Compound & Symmetry & System & Functional & Remark & Result \\
\hline
Pm8NdY7Si8O40 & P-1 & - & ML-r2SCAN meta-GGA & - & energy of formation -3.61 eV per atom \\
a-Al1As16Se83 & - & - & ML-r2SCAN+D3 & a learned potential made the glass & formation energy 0.03 eV/atom \\
Na6Pd3TeS5 & Cm & - & ML-r2SCAN meta-GGA & - & bulk modulus 34.5 GPa \\
ZrW2B4 (zirconium tungsten boride) & Immm & - & ML-r2SCAN meta-GGA & - & bulk modulus 310 GPa \\
TiOF2 & P4bm & temperature: 300 K & ML-r2SCAN meta-GGA & - & isotopically pure lattice thermal conductivity 4.5 W/(m K) \\
HgCaHf2N2 (mercury calcium hafnium nitride) & P63/mmc & (11-22) surface plane & ML-r2SCAN meta-GGA & - & surface energy 1.47 J/m² \\
ordered Ba0.8Sr0.2O & I4/m & Pr-for-Sr substitution (PrSr) & ML-r2SCAN with HSE06 band edges & further charges may be stable; 4f levels left out & transition level above valence band (+1/0) 3.48 eV \\
Sc(0001) contact to monolayer Bi2Te3 & - & - & ML-r2SCAN+rVV10 & - & unrelaxed work of separation 3.70 J/m² \\
monolayer ZrSe3 on Sn(100) & - & - & ML-r2SCAN+rVV10 & - & unrelaxed work of separation 0.69 J/m² \\
LaBi2Sb2 (lanthanum bismuth antimonide) & I-43m & - & ML-r2SCAN+rVV10 & - & energy of formation -0.49 eV per atom \\
ZrPt2Si2 (zirconium platinum silicide) & Pmmn & neutral Zr vacancy (VZr), μ_Zr at the Zr-rich limit & ML-r2SCAN meta-GGA & - & defect formation energy 3.19 eV \\
crystalline AlOs on amorphous HfO2 & - & - & ML-r2SCAN meta-GGA & a learned potential made the glass & unrelaxed work of separation 2.73 J/m² \\